Estimates from a network trained on simulations for real and hypothetical materials (not simulated directly):

Compound & Symmetry & System & Theory & Directionally averaged lattice thermal conductivity κ$_{l}$ at 300 K for a monoisotopic composition (Peierls–Boltzmann equation, r2SCAN) [W/(m·K)] \\
\hline
beryllium sulfide & No. 216 & temperature: 300 & ML-r²SCAN+rVV10 & 186 \\
Tl2SiTe3 & Pnma & temperature: 300 & ML-r²SCAN+rVV10 & 0.35 \\